A fitted model's guesses

We ran ML-r²SCAN on the (001) surface of VPt3 (space group P4/mmm) and found that its NH₃ adsorption energy using the regularized-restored SCAN (r²SCAN) functional is -0.92 eV.

We ran ML-r²SCAN on a (110)-oriented surface of tetragonal Fe₅Pd₄ (space group I4/mmm, tetragonal) and found that its H₂O adsorption energy using the regularized-restored SCAN (r²SCAN) functional is -0.43 eV.

We ran ML-RPBE on the (11-23) surface of Mg12Fe3BiO24 (space group R-3) and found that its DFT-RPBE adsorption energy E_ads of H is -2.28 eV.

We ran an ML model of the study of adsorption in HSE06+D4 (starting from r2SCAN's structures) on the (110) surface of BeSnSb2 (space group I-42d) and found that its sulfur adsorption energy E_ads at the HSE06-D4 level is -0.63 eV.

When the (001) surface of Pd4Au4In (space group I4/mmm) is calculated with ML-r²SCAN, the CO adsorption energy using the regularized-restored SCAN (r²SCAN) functional is -1.02 eV.

We ran ML-RPBE on a (001)-oriented surface of monoclinic Rh₂CaGa (space group C2/m, monoclinic) and found that its RPBE adsorption energy of CO is -2.13 eV.

We ran ML-RPBE on a (011)-oriented surface of orthorhombic YNi₂Cu₆Cd₄ (space group Immm, orthorhombic) and found that its RPBE adsorption energy of CO is -1.48 eV.

When a (301)-oriented surface of tetragonal WPd₈ (space group I4/mmm, tetragonal) is calculated with an ML model of the study of adsorption in HSE06+D4 (starting from r2SCAN's structures), the ΔE_ads(CO) at the HSE06-D4 level is -1.99 eV.

When a (0001)-oriented surface of trigonal CaPd₅C₃ (space group P3, trigonal) is calculated with ML-r²SCAN, the r2SCAN-calculated hydrogen adsorption energy ΔE_H is -0.53 eV.

We ran ML-r²SCAN on a (0001)-oriented surface of hexagonal ReB (space group P6₃/mmc, hexagonal) and found that its NH₃ adsorption energy using the regularized-restored SCAN (r²SCAN) functional is -1.35 eV.

When a (122)-oriented surface of triclinic Pd₄Au₅In (space group P1̄, triclinic) is calculated with ML-r²SCAN, the NH₃ adsorption energy using the regularized-restored SCAN (r²SCAN) functional is -0.82 eV.

We ran ML-RPBE on a (100)-oriented surface of orthorhombic MgZn₂In₁₂Ga₁₁ (space group Cmm2, orthorhombic) and found that its DFT-RPBE adsorption energy E_ads of H is 0.37 eV.